Rough figures, taken from calculations and perturbed at random

monoclinic ZrO2 (P21/c), Nb on Zr's site next to interstitial H by approximate HSE06 → transition level above valence band (-1/-2) 5.04 eV
α-Al2O3, 1NN complex of Y on the Al sublattice with Zn substituting for Al by approximate HSE06 → +1/0 ionization level above the VBM 1.14 eV